Surrogate-model predictions

Fm-3m Pb(111) on Pbcn W2C(111) / ML-estimated r2SCAN+rVV10 / work per unit area to separate the interface into two free surfaces 2.57 J/m^2
Pnma ScAlO3(100) on Fm-3m ZrO2(110) / ML-estimated r2SCAN+rVV10 / work per unit area to separate the interface into two free surfaces 2.28 J/m^2
orthorhombic HfTe5(021)/WC-type ZrTe(10-11) stack / ML-estimated r2SCAN+rVV10 / work per unit area to separate the interface into two free surfaces 1.55 J/m^2
fcc Ni(110)/bcc Li(100) stack / ML-estimated r2SCAN+rVV10 / work per unit area to separate the interface into two free surfaces 2.71 J/m^2
monoclinic InTaO4(110)/rhombohedral RbSmSe2(10-14) stack / ML-estimated r2SCAN+rVV10 / work per unit area to separate the interface into two free surfaces 0.86 J/m^2
cubic HfN(100)/cubic BP(100) stack / ML-estimated r2SCAN+rVV10 (remark: this method failed a lab check: work of separation) / work per unit area to separate the interface into two free surfaces 3.03 J/m^2
Pd(111) bonded to ZrSi(210) (FeB type) / ML-estimated r2SCAN+rVV10 (remark: this method has passed no lab check, and failed one on pairs that react) / reversible work per unit area to separate the interface into two free surfaces 3.96 J/m^2
orthorhombic Co2Si(101)/B2 HoRh(100) stack / ML-estimated r2SCAN+rVV10 / work per unit area to separate the interface into two free surfaces 4.43 J/m^2